Surrogate-model predictions

## TbMg(110)/RbBr(100)
ML-estimated r2SCAN+rVV10 results
remark: this method failed a lab check: work of separation
work per unit area to separate the interface into two free surfaces: 0.31 J/m2